Learned estimates of DFT results for possibly hypothetical materials

Calculations on a neutral As-site vacancy (V_As) in monoclinic K₂In₂As₃ [C2/m, no. 12] (As-rich conditions) with ML-r2SCAN+rVV10 yield a defect formation enthalpy ΔH_f of 1.57 eV.
With ML-r2SCAN+rVV10, we obtain for orthorhombic Sr₅N₂S₂ [Pmmn, no. 59] a hole effective mass of 1.99 m_0.
With ML-r²SCAN, we obtain for the (111) facet of orthorhombic Ce₂Y₄C₃O₃ [Fmmm, no. 69] an E_surf of 1.15 J m⁻².
With ML-r2SCAN with HSE06 band edges, we obtain for an interstitial Fe atom (Feᵢ) in orthorhombic Ba₂In₂O₅ (barium indium oxide) [Ima2, no. 46] (defect formation energy minimized over growth conditions) (remark: further charges may be stable) a formation energy for E_F in the middle of the band gap of 0.93 eV.